Approximate values: calculated results with some random noise added.

According to approximate HSE06 + spin-orbit coupling, the hole barrier from the first layer into the second for AlN/Ga₀.₉₃₇₅Al₀.₀₆₂₅N, strained to AlN (0001) (remark: this method failed a lab check: barrier for holes) equals about -0.78 eV.
We consider Ge₀.₇₅Si₀.₂₅/Si₀.₀₉₃₇₅Ge₀.₈₁₂₅Sn₀.₀₉₃₇₅, strained to Ge (001), for which the approximate HSE06 + spin-orbit coupling hole barrier from the first layer into the second is about -0.31 eV.
For Ga₀.₆₈₇₅Al₀.₃₁₂₅As/Al₀.₉₃₇₅In₀.₀₆₂₅As, strained to Al₀.₂₅Ga₀.₇₅As (001), we find the approximate HSE06 + spin-orbit coupling hole barrier from the first layer into the second to be 0.47 eV.
This section concerns β-Al₀.₂₅In₀.₅Ga₁.₂₅O₃/β-Ga₂O₃, strained to β-Ga₂O₃ (010) (remark: this method failed a lab check: barrier for holes), whose hole barrier from the first layer into the second in approximate dielectric-dependent hybrid + spin-orbit coupling is about 0.00 eV.
Turning to BaSnO₃/SrHfO₃, strained to BaSnO₃ (001), the approximate dielectric-dependent hybrid + spin-orbit coupling hole barrier from the first layer into the second amounts to about 0.03 eV.
The hole barrier from the first layer into the second obtained with approximate HSE06 + spin-orbit coupling for AlAs/Al₀.₃₁₂₅In₀.₆₈₇₅P, strained to GaAs (001) is 0.09 eV.
In the case of Al₀.₄₃₇₅In₀.₅₆₂₅P/AlP₀.₁₈₇₅As₀.₈₁₂₅, strained to In₀.₅₆₂₅Al₀.₄₃₇₅P (001), the hole barrier from the first layer into the second from approximate HSE06 + spin-orbit coupling is about -0.1 eV.
The approximate HSE06 + spin-orbit coupling prediction for the hole barrier from the first layer into the second of In₀.₅₆₂₅Al₀.₂₅Ga₀.₁₈₇₅As/InP, strained to InP (110) is 0.07 eV.
We report the approximate dielectric-dependent hybrid + spin-orbit coupling hole barrier from the first layer into the second for Sr0.5Pb0.5Zr0.75Ti0.25O3/PbSn0.5Ti0.5O3 on PbSn0.5Ti0.5O3(001) as about 0.2 eV.
Applied to GaAs/Al₀.₄₃₇₅In₀.₅₆₂₅P, strained to GaAs (001), approximate HSE06 + spin-orbit coupling gives the hole barrier from the first layer into the second as about 0.61 eV.
What does approximate HSE06 + spin-orbit coupling give for the hole barrier from the first layer into the second of InAs/GaSb, strained to InAs (001)? about -0.57 eV.
The approximate HSE06 + spin-orbit coupling hole barrier from the first layer into the second for Ga₀.₂₅In₀.₇₅P/Zn₀.₆₈₇₅Hg₀.₃₁₂₅S, strained to Ge (110) is 0.76 eV.
Here the hole barrier from the first layer into the second for In0.1875Al0.75Ga0.0625N/In0.0625Al0.625Ga0.3125N on GaN(0001) (remark: this method failed a lab check: barrier for holes) is given by approximate HSE06 + spin-orbit coupling as 0.02 eV.
Approximate dielectric-dependent hybrid + spin-orbit coupling | BaTi0.5Ge0.5O3/LaGa0.5In0.5O3 on LaScO3(001) | hole barrier from the first layer into the second | 0.33 eV
